Rough figures, taken from calculations and perturbed at random.

Modelling migration of the Mn_Ag–V_Ag pair in Ag with approximate r2SCAN, one finds that the activation energy of diffusion is about 1.6 eV.
Entry for the hydrogen–silicon complex (H_i–Si_Ga) in CuAu-I ordered GaInAs2 (ordered alloy): approximate HSE06 binding energy (positive if they attract) (between neutral defects) = about 0.73 eV.
In the approximate r2SCAN description of the titanium–nitrogen complex (Ti_Si–N_C) in 4H-SiC, the lowest energy found relative to the nearest pair (charge +1, 3.61 Å apart) is about 0.54 eV.
With the approximate r²SCAN+rVV10 with HSE06 band edges functional, the hole barrier from the lower sheet into the upper for monolayer CF stacked on monolayer WSi2N4 (remark: this method failed a lab check: barrier for holes) works out to about 3.48 eV.
The shift of the band offsets (In0.5Ga0.5As less InP) for B in place of Ga or In at the interface of In0.5Ga0.5As on InP(001) (1.43×10¹⁴ per cm²), according to approximate r2SCAN, is about 0.00 eV.
Evaluating the segregation energy (from the interior of GaN) for the Mg-on-Al or Mg-on-Ga substitutional defect at the interface of AlN on (0001) GaN (2.85·10¹⁴ at./cm²) with approximate r2SCAN gives about 0.0 eV.
The electron barrier from the lower sheet into the upper obtained with approximate r²SCAN+rVV10 with HSE06 band edges for monolayer SnO stacked on monolayer MoSeTe is about 0.85 eV.
For the hole barrier for ScSi(001)/InNbO4(010) (remark: this method failed a lab check: a barrier's change between two metals on one substrate), the approximate r²SCAN+rVV10 with HSE06 band edges value is about 4.6 eV.
With exchange and correlation described by approximate HSE06, the top of the highest hop in which the guest moves for Sc migration by the vacancy mechanism in CdTe (F-43m, zinc-blende, on Cd's site, paired with a vacancy of Cd, charge -1) is 0.93 eV.
Method: approximate r2SCAN; property: segregation energy (from the interior of Si0.5Ge0.5); structure: substitutional P on Ge or Si sites at the Si0.5Ge0.5/Si(111) interface (1.95·10¹⁴ at./cm²) (remark: the alloy is an ordered stand-in); value: -0.2 eV.
As for the fluorine–nitrogen complex (F_i–N_O) in c-In2O3 (remark: N_O–F_i can rearrange into a lower defect; F_i can rearrange into a lower defect), the binding energy (positive if they attract) (N_O(0) + F_i(-1) → N_O–F_i(-1)) with approximate HSE06 comes out at about -0.09 eV.
The approximate r²SCAN+rVV10 with HSE06 band edges data give the electron barrier from the lower sheet into the upper for LaOCl on antimonene as about 1.11 eV.
The approximate r2SCAN prediction for the activation energy of diffusion of migration of the Mn_Ni–V_Ni pair in Ni is 2.7 eV.
The segregation energy (from the interior of GaAs) that approximate HSE06 assigns to Li in an interfacial interstitial site of the GaAs/Ge(001) heterostructure (1.55·10¹⁴ at./cm²) is about -0.26 eV.
In the approximate r²SCAN+rVV10 with HSE06 band edges description of monolayer BiOCl stacked on monolayer BiTeI (remark: this method failed a lab check: barrier for holes), the hole barrier from the lower sheet into the upper is 1.42 eV.
The approximate r²SCAN+rVV10 data give the work of separation for GaAs(110) covered by CuAl2(101) (remark: this method failed a lab check: work of separation) as about 0.94 J/m².
For reference, the approximate r2SCAN energy relative to the main interface site (in place of Si, in the first atomic layer of Si) for Pb in place of Ge or Si at the interface of Si0.5Ge0.5 on Si(110) (1.19×10¹⁴ per cm²) (remark: the alloy is an ordered stand-in) is -0.06 eV.
Our approximate r2SCAN estimate of the partition energy (inside In0.25Ga0.75As less inside GaAs) for C in place of As at the interface of In0.25Ga0.75As on GaAs(001) (1.56×10¹⁴ per cm²) is about -0.13 eV.
